Estimates for ideal, clean interfaces

ML-predicted r2SCAN+rVV10 run on film of orthorhombic BaTiO₃ (100) on cubic SiGe (110) finished: work of separation = 1.27 J/m^2
ML-predicted r2SCAN+rVV10 run on P4/mbm Hf3Ge2(111) on P63/mmc BaAgSb(10-12) (remark: this method failed a lab check: work of separation) finished: work of separation = 1.86 J/m^2
ML-predicted r2SCAN+rVV10 run on film of fcc Pt (111) on orthorhombic ZrGe₂ (021) finished: work of separation = 3.77 J/m^2
ML-predicted r2SCAN+rVV10 run on film of monoclinic BiScO₃ (010) on orthorhombic BaMgF₄ (010) finished: work of separation = 0.81 J/m^2